Learned estimates of DFT results (not first-principles results)

Crystal & Space group & Case & Method & ΔE$_f$ [eV] \\
\hline
BaB2S6 & Cmce & neutral Ba vacancy, Ba-rich & ML-r2SCAN & 7.59 \\